# ML estimates for materials that may not exist (not first-principles results)

At the ML-r2SCAN level, amorphous 64.2Ta2O5–19.3Sc2O3–16.5HfO2 (mol%) (remark: a learned potential made the glass) shows a total dielectric constant (electronic + ionic) of 18.9.
At the ML-r2SCAN level, amorphous Ge34Se39Te27 (remark: a learned potential made the glass) shows a total dielectric constant (electronic + ionic) of 14.4.
According to ML-r2SCAN, amorphous Al66Zr34 oxynitride with 34% N (remark: a learned potential made the glass) has a total dielectric constant (electronic + ionic) of 15.2.
According to ML-r2SCAN, amorphous 25.7B2O3–33.3SiO2–27.8GeO2–13.2Na2O (mol%) (remark: a learned potential made the glass) has a total dielectric constant (electronic + ionic) of 5.16.
At the ML-r2SCAN level, amorphous Hf45La35Mo20 oxide (remark: a learned potential made the glass) shows a total dielectric constant (electronic + ionic) of 20.1.
At the ML-r2SCAN level, amorphous Hf0.56Ba0.34Si0.1O1.166N0.329 (remark: a learned potential made the glass) shows a total dielectric constant (electronic + ionic) of 15.9.
At the ML-r2SCAN level, amorphous Sb28Co15Te44Se13 (remark: a learned potential made the glass) shows a total dielectric constant (electronic + ionic) of 34.9.
At the ML-r2SCAN level, amorphous Ta50La21Ti19Zr10 oxide (remark: a learned potential made the glass) shows a total dielectric constant (electronic + ionic) of 22.0.